Approximate values from a learned model for materials that may not exist

ML-r²SCAN predicts that melt-quenched amorphous Si₂₀.₁Al₁₀.₈Sr₆.₃O₆₂.₈ (remark: a learned potential made the glass) has an estimated bandgap energy with band tails included of 4.46 eV.
ML-r²SCAN gives GaFeIr₂ in Fm3̄m an average linear thermal expansivity at T = 300 K of 8.5 ×10⁻⁶ K⁻¹.